Properties predicted by machine learning for real and hypothetical materials (not calculations).

| Compound | Space group | System | Theory | Remark | Result |
|---|---|---|---|---|---|
| stack of two SnLa₂Se₄ monolayers | - | - | ML-r2SCAN+rVV10 | this method failed a lab check | interfacial work of separation 0.32 J/m² |
| Rh(111)/Li-terminated LiAlO₂(101) (γ-LiAlO2 type) | - | - | ML-r2SCAN+rVV10 with HSE06 band edges | - | electron injection barrier 3.0 eV |
| monoclinic Sc₅GeSe₅ | C2/m | - | ML-r2SCAN+rVV10 | - | formation energy -1.8 eV per atom |
| YZn₁₂ on AlGaN₂(0001̄) | - | - | ML-r2SCAN | - | interface energy E_int 1.4 J/m² |
| CaMgS2 | R-3m | - | ML-r2SCAN+rVV10 | - | shear modulus 48 GPa |
| monoclinic C₇H₉N₃O | P2₁/c | - | ML-r2SCAN+rVV10 | - | formation energy -0.1 eV per atom |
| orthorhombic CaPtCd | Pnma | (103)-oriented surface | ML-r2SCAN | - | specific surface energy 0.9 J/m² |
| RbErS2 | P63/mmc | S migration by the vacancy mechanism, charge: -2, path: the easiest | ML-HSE06 on a learned potential's paths | - | migration energy barrier 1.4 eV |
| SrYIn6 | P4/mmm | - | ML-r2SCAN | - | shear modulus 26 GPa |
| BeGeTeO6 | C2 | (100) surface, from the bulk band edges | ML-r2SCAN | - | ionization energy 8.9 eV |
| amorphous iron-boron-phosphorus-carbon (59 at.% Fe, 5 at.% B, 7 at.% P and 29 at.% C) | - | - | ML-r2SCAN | a learned potential made the glass; the modulus is about 15% above a fully relaxed glass's | E 181 GPa |
| trigonal BaInGaF₆ | P3m1 | Mg_Ga | ML-r2SCAN with HSE06 band edges | further charges may be stable | transition level ε(0/-1) measured from the VBM 1.7 eV |